Estimated by a model fitted to DFT

Formula  Method  Remark  Work of separation [J/m²]
CoGe (110) [C2/m] on Ti (10-10) [P63/mmc]  ML-r2SCAN+rVV10  -  4.7
Fe (100) [Im-3m] on IrO2 (110) [P42/mnm]  ML-r2SCAN+rVV10  -  3.4
CdS (110) [F-43m] on AgCoO2 (10-10) [P63/mmc]  ML-r2SCAN+rVV10  -  0.8
NiSb (10-10) [P63/mmc] on NbPd3 (001) [I4/mmm]  ML-r2SCAN+rVV10  -  2.7
RuAl (110) in contact with BeO (11−20)  ML-r2SCAN+rVV10  this method failed a lab check: a work of adhesion's change between two substrates  1
Zr2Se (010) [Pnnm] on CdZnTe2 (100) [P-4m2] [zincblende (110)]  ML-r2SCAN+rVV10  this method failed a lab check: work of separation  1.6
SrSnO3 (010) [Pnma] on CaS (100) [Fm-3m]  ML-r2SCAN+rVV10  -  2.1
P (010) [Cmce] on Ca4Sb2O (001) [I4/mmm]  ML-r2SCAN+rVV10  -  0.5
Im-3m Mo(100) on P6/mmm CoSn(10-10)  ML-r2SCAN+rVV10  -  3.9
Ni3B (001) [Pnma] on Si (100) [Fd-3m]  ML-r2SCAN+rVV10  this method failed a lab check: work of separation  4.2
P63/mmc Zr(0001) on I-4 Zr3Te(110)  ML-r2SCAN+rVV10  -  3.6
Im-3m W(110) on P63/mmc AuSn(0001)  ML-r2SCAN+rVV10  -  3.4
Bi2Ru2O7 (100) [Fd-3m] on W (110) [Pm-3n]  ML-r2SCAN+rVV10  -  4.3
Cr5B3 (001) [I4/mcm] on LuPd (100) [Pm-3m]  ML-r2SCAN+rVV10  -  4
I4/mcm Ta2Si(101) on Fm-3m Al(111)  ML-r2SCAN+rVV10  -  3.5
I4/mmm TaNi2(001) on R-3m GeSb2Te4(0001)  ML-r2SCAN+rVV10  this method failed a lab check: work of separation  1.8
BaSnO3 (110) [Pm-3m] on ZrO2 (110) [Pca21]  ML-r2SCAN+rVV10  -  1.8
Ti3InN (100) [Pm-3m] on Cu (111) [Fm-3m]  ML-r2SCAN+rVV10  -  2.9
HoTl (111) [Pm-3m] on BaHBr (001) [P4/nmm]  ML-r2SCAN+rVV10  this method failed a lab check: work of separation  0.5
Ni3N (0001) [P6322] on SrTiO3 (100) [Pm-3m]  ML-r2SCAN+rVV10  this method failed a lab check: work of separation  1.8
Os (0001) in contact with LaGaO3 (120)  ML-r2SCAN+rVV10  this method failed a lab check: a work of adhesion's change between two substrates  1.5
Ba2Nb5O9 (001) [P4/mmm] on SrS2 (001) [I4/mcm]  ML-r2SCAN+rVV10  this method failed a lab check: work of separation  2
HfO2 (110) [Fm-3m] on Ca3SnO (110) [Pm-3m]  ML-r2SCAN+rVV10  -  1.6
LaTaO4 (100) [P21/c] on AlInP2 (100) [P-4m2] [zincblende (110)]  ML-r2SCAN+rVV10  -  1.3